Provenance: each value below was estimated by a machine-learned model emulating the named method, and none was calculated or measured. Some random noise has been added.

In ML-estimated r2SCAN, the dopant segregation energy (best interface site relative to the semiconductor interior, negative if the interface is preferred) associated with interstitial Fe placed at the AuAl2-on-SiGe(001) interface (remark: an idealized interface) is about -1.8 eV.
ML-estimated r2SCAN | an interstitial vanadium atom at the interface between Cd (hcp) and SiGe(110) (remark: an idealized interface) | solute segregation energy (energy with the dopant at its preferred interface site less that with it in the semiconductor) | -1.02 eV
The entry for an interstitial Pt atom placed at the amorphous Lu0.8Ti0.2O1.6-on-Si(001) interface (remark: an idealized interface; a learned potential made the glass) records the ML-estimated r2SCAN minimum segregation energy (interface minus semiconductor interior, at the most favourable site) as 0.0 eV.
Our ML-estimated r2SCAN estimate of the segregation energy (final minus initial energy as the dopant leaves the semiconductor interior for the best interface site) for interstitial N at the interface that Si(110) forms with Cr3Si (remark: an idealized interface) is -1.9 eV.
Turning to the TiSi/SiGe(110) interface with Pd at an interstitial site (remark: an idealized interface), the ML-estimated r2SCAN segregation energy (negative when the best interface site is more stable than a site inside the semiconductor) amounts to -1.37 eV.
Note that the ML-estimated r2SCAN segregation energy (final minus initial energy as the dopant leaves the semiconductor interior for the best interface site) for Se occupying one Si site at the plane of contact between amorphous Ti0.6Zn0.4O1.6 and SiGe(001) (remark: an idealized interface; a learned potential made the glass) is -1.10 eV.
For the best-site segregation energy (interface minus semiconductor interior) of Ga occupying one Si site in the interfacial region of amorphous TaYO4/Si(001) (remark: an idealized interface; a learned potential made the glass), ML-estimated r2SCAN yields 0.3 eV.
For the amorphous Al0.8Y0.2O1.5/Ge(001) interface with an extra H atom between lattice sites (remark: an idealized interface; a learned potential made the glass), we find the ML-estimated r2SCAN interface segregation energy (lowest-energy interface site minus semiconductor bulk site) to be -1.8 eV.
With ML-estimated r2SCAN, the interfacial dopant segregation energy for Nb3Au (relaxed from COD 1510254) on SiGe(001) with interstitial Ta at the interface (remark: an idealized interface) is about -2.70 eV.
With the ML-estimated r2SCAN functional, the segregation energy (negative when the best interface site is more stable than a site inside the semiconductor) for the TaRu/SiGe(001) interface with a single Co interstitial (remark: an idealized interface) works out to about -2.78 eV.
Applied to B at a site normally held by Ge at an interface site in the Sc (hcp)/Ge(111) stack (remark: an idealized interface), ML-estimated r2SCAN gives the interfacial segregation energy (energy at the preferred interface site, taking the semiconductor interior as zero) as -0.3 eV.
Going by ML-estimated r2SCAN, the interfacial dopant segregation energy for the Na interstitial at an interface site in the amorphous Al2Ti2O7/Si(001) stack (remark: an idealized interface; a learned potential made the glass) should be -3.28 eV.
